Estimated by a model fitted to DFT

ML-DFT-r2SCAN predicts that migration of the In interstitial in zinc-blende ZnSe (F4̄3m, #216) (q = +1) has a migration barrier of 0.94 eV.

surrogate DFT-r2SCAN predicts that the vanadium–vacancy pair moving on the C sublattice in rock-salt titanium monocarbide (Fm3̄m, #225) has a migration barrier of 4.51 eV.

ML-predicted DFT-r2SCAN predicts that the Fe–vacancy pair moving on the Co sublattice in hcp cobalt (P6₃/mmc, #194) has a migration barrier of 0.75 eV.

surrogate DFT-HSE06 predicts that Mn migration by the interstitial mechanism in GeO2 (P3121) (α-quartz, charge +1) has a migration barrier of 0.25 eV.

ML-DFT-r2SCAN gives migration of the Fe interstitial in wurtzite beryllia (P6₃mc, #186) (q = +1) a migration barrier of 1.08 eV.

estimated DFT-r2SCAN gives migration of the Co interstitial in monoclinic hafnium dioxide (P2₁/c, #14) (q = +3) a migration barrier of 3.74 eV.

ML-estimated DFT-HSE06 gives migration of the Cu interstitial in diamond-cubic silicon (Fd3̄m, #227) (q = -1) a migration barrier of 0.49 eV.

surrogate DFT-r2SCAN predicts that the Te–vacancy pair moving on the O sublattice in rock-salt magnesia (Fm3̄m, #225) (q = 0) has a migration barrier of 4.88 eV.

estimated DFT-HSE06 predicts that migration of the Cd interstitial in bixbyite scandium(III) oxide (Ia3̄, #206) (q = +2) has a migration barrier of 1.34 eV.

estimated DFT-r2SCAN predicts that the Li–vacancy pair moving on the Co sublattice in fluorite-type cobalt disilicide (Fm3̄m, #225) has a migration barrier of 2.61 eV.

ML-estimated DFT-r2SCAN predicts that migration of the Sb interstitial in wurtzite aluminum nitride (P6₃mc, #186) (q = +3) has a migration barrier of 2.02 eV.

ML-DFT-HSE06 gives the N–vacancy pair moving on the Te sublattice in zinc-blende cadmium telluride (F4̄3m, #216) (q = -1) a migration barrier of 1.93 eV.

estimated DFT-HSE06 gives migration of the Sc interstitial in zinc-blende ZnTe (F4̄3m, #216) (q = +3) a migration barrier of 1.26 eV.

surrogate DFT-r2SCAN predicts that migration of the Mn interstitial in anatase titania (I4₁/amd, #141) (q = +1) has a migration barrier of 1.02 eV.

surrogate DFT-HSE06 gives migration of the Br interstitial in zinc-blende boron nitride (F4̄3m, #216) (q = +3) a migration barrier of 3.55 eV.

ML-estimated DFT-r2SCAN gives migration of the C interstitial in zinc-blende indium(III) phosphide (F4̄3m, #216) (q = -2) a migration barrier of 1.38 eV.

ML-estimated DFT-r2SCAN predicts that migration of the Zr interstitial in wurtzite gallium(III) nitride (P6₃mc, #186) (q = +4) has a migration barrier of 1.69 eV.

ML-predicted DFT-r2SCAN gives migration of the Mn interstitial in monoclinic zirconium oxide (P2₁/c, #14) (q = +4) a migration barrier of 2.42 eV.

ML-predicted DFT-HSE06 gives migration of the Au interstitial in 3C-silicon carbide (F4̄3m, #216) (q = -1) a migration barrier of 1.94 eV.

estimated DFT-r2SCAN predicts that In migration by the interstitial mechanism in CaF2 (Fm-3m) (fluorite-type, charge +1) has a migration barrier of 1.11 eV.

estimated DFT-HSE06 gives the W–vacancy pair moving on the Al sublattice in zinc-blende aluminum arsenide (F4̄3m, #216) (q = 0) a migration barrier of 2.22 eV.

ML-DFT-HSE06 gives migration of the Au interstitial in diamond-cubic carbon (Fd3̄m, #227) (q = 0) a migration barrier of 4.64 eV.

estimated DFT-r2SCAN predicts that migration of the Ni interstitial in zircon-type hafnium orthosilicate (I4₁/amd, #141) (q = +1) has a migration barrier of 0.42 eV.

ML-DFT-r2SCAN gives the Ge–vacancy pair moving on the W sublattice in bcc tungsten (Im3̄m, #229) a migration barrier of 2.2 eV.